Estimates from a network trained on simulations

Compound & Symmetry & Case & Functional & Remark & Result \\
\hline
amorphous Sr54Ti26Si20 oxide & - & - & ML-r2SCAN with HSE06's shift & a learned potential made the glass; this method failed a lab check & estimated Tauc bandgap Eg 4.80 eV \\
CaBr2F8 & P4/mcc & - & ML-r²SCAN & - & estimated bandgap energy 3.67 eV \\
Rb5HgClF3 & P4/mmm & - & ML-r2SCAN+rVV10 & - & shear modulus 11.1 GPa \\
Lu3Ti on amorphous ZrO2 with 2 O/nm² between them & - & - & ML-r²SCAN & a learned potential made the glass; this method failed a lab check & effective work function of the metal on the dielectric 3.52 eV \\
Fm-3m Ir(111) on F-43m BN(110) & - & - & ML-r2SCAN+rVV10 with HSE06 band edges & this method failed a lab check & ΦBn 3.26 eV \\
MgZrZn11(11-2) slab & C2/m & - & ML-r²SCAN & - & electron work function 4.29 eV \\
HfP2S6 & P4_2/m & - & ML-r²SCAN & without LO-TO splitting & maximum zone-center phonon frequency (no LO-TO splitting) 626 cm-1 \\
SrNb4O11(21-31) slab & R-3 & from the bulk band edges & ML-HSE & - & valence band maximum below the vacuum level 8.06 eV \\
BiAl0.75Sc0.25O3/AgTa0.5Nb0.5O3 heterojunction, pseudomorphic on CaTiO3(001) & - & - & an ML model of a dielectric-dependent hybrid + spin-orbit coupling & this method failed a lab check & conduction band offset (AgTa0.5Nb0.5O3 relative to BiAl0.75Sc0.25O3) -0.60 eV \\
Al5P3S3(001) slab & Cm & - & ML-r²SCAN & - & E_surf 0.84 J/m2 \\
MgHg3S4 & P-43m & magnesium–mercury anti-site defect pair, charge: 0 & ML-r²SCAN & - & formation energy of a close antisite pair -0.04 eV \\
NdSc7TeSe7 & C2 & - & ML-r2SCAN+rVV10 & - & bulk modulus B0 84 GPa \\